Machine-learning estimates for real and hypothetical materials (not calculations):

crystal  symmetry  functional  TD [K]
Ba₂AlIn₆  P-3m1, #164  ML-r²SCAN  202
SrSn₂Bi₂As₂  R-3m, #166  ML-r²SCAN  204
C16H8Br2Cu2N4O2  P-1  ML-r2SCAN+rVV10  251
NaSr₂SbTe  P4/nmm, #129  ML-r²SCAN  222
Sr7Ta2Al2PbO17  Cc  ML-r²SCAN  470
LaCoGe₂  Cmcm, #63  ML-r²SCAN  333
VFe₁₅  Fmm2, #42  ML-r²SCAN  458
Nb₂CuGa₃  P6₃/mmc, #194  ML-r²SCAN  474